{"formula": "MgSiN2", "sg": "Pna21", "case": "V on Mg's site", "xc": "ML-hybrid DFT (HSE06)", "remark": "further charges may be stable", "trap level Et − Ev (+1/0) [eV]": 3.0}
{"formula": "C11H16Cl2HgN4", "sg": "P-1", "xc": "ML-r²SCAN+rVV10", "shear modulus μ [GPa]": 4.7}
{"formula": "Co3W on amorphous SiO2", "xc": "ML-DFT (r2SCAN)", "remark": "a learned potential made the glass", "work of adhesion Wad for rigid separation [J/m^2]": 1.1}
{"formula": "FeNi2B4", "sg": "P1", "xc": "ML-DFT (r2SCAN)", "predicted energy band gap [eV]": 0.0}
{"formula": "film of Pt(111) [Fm-3m] on CdCN2(01-12) [R-3m]", "xc": "ML-r²SCAN+rVV10", "remark": "this method failed a lab check", "work of interfacial separation [J/m^2]": 1.2}
{"formula": "AlIn8GaN10", "sg": "C2221", "case": "at 300 K", "xc": "ML-DFT (r2SCAN)", "κL (isotopically pure) [W/mK]": 46}
{"formula": "Bi2Ni2Cr", "sg": "C2/m", "xc": "ML-DFT (r2SCAN)", "ħω_p [eV]": 2.9}
{"formula": "In0.8125Al0.1875As0.625P0.375/In0.8125Al0.0625Ga0.125As heterostructure grown on InAs(001)", "xc": "ML-HSE06 with spin–orbit coupling", "remark": "this method failed a lab check", "conduction band offset ΔEc (positive if lower in the first layer) [eV]": -0.3}
{"formula": "W2NiPt3 (101) surface", "sg": "Pmmm", "xc": "an ML model of the study of adsorption in HSE06 (starting from r²SCAN's structures)", "adsorption energy E_ads of H at the HSE06 level [eV]": -0.9}
{"formula": "amorphous Sb49Te11S40", "xc": "ML-r²SCAN+D3", "remark": "a learned potential made the glass", "predicted energy gap excluding band tails [eV]": 1.3}
{"formula": "TiRhCuIn", "sg": "P63/m", "xc": "ML-DFT (r2SCAN)", "predicted energy band gap [eV]": 0.0}
{"formula": "V4GeTe8 (100) surface", "sg": "F-43m", "xc": "ML-r²SCAN+rVV10", "vacuum work function [eV]": 4.9}
{"formula": "Ti(0001) in contact with HfC(110)", "xc": "ML-r²SCAN+rVV10", "remark": "this method failed a lab check", "work of separation (WoS) [J/m^2]": 5.6}
{"formula": "IrPd2Pt6 (001) surface", "sg": "C2/m", "xc": "ML-DFT (r2SCAN)", "specific surface energy [J/m^2]": 1.8}
{"formula": "Bi(SH)S", "sg": "Pnma", "xc": "ML-r²SCAN and r²SCAN+rVV10", "ε(0)": 31}
{"formula": "CdS(0001)–Cr3Si interface", "xc": "ML-DFT (r2SCAN)", "areal energy density of the interface [J/m^2]": 1.5}